Ta2Se/1L-MoSSe (Se side down) junction by ML-r²SCAN+rVV10 with HSE06 band edges (remark: this method failed a lab check) => electron barrier height 0.41 eV
Sb (01-12)/1L-BiOI junction by ML-r²SCAN+rVV10 with HSE06 band edges (remark: this method failed a lab check) => electron barrier height -0.31 eV